{"formula": "orthorhombic Ir2Cu3Cr", "sg": "Cmmm, orthorhombic", "xc": "ML-DFT (r2SCAN)", "estimated energy gap [eV]": 0.00}
{"formula": "orthorhombic Ag6MgCa", "sg": "Pmm2, orthorhombic", "xc": "ML-DFT (r2SCAN)", "estimated energy gap [eV]": 0.00}
{"formula": "H in Ru at 600 K", "xc": "ML-DFT (r2SCAN)", "grain-boundary segregation free energy ΔG_seg [eV]": -0.50}
{"formula": "V12Ge2P2HC7", "sg": "F-43m", "xc": "ML-DFT (r2SCAN)", "shear modulus [GPa]": 130}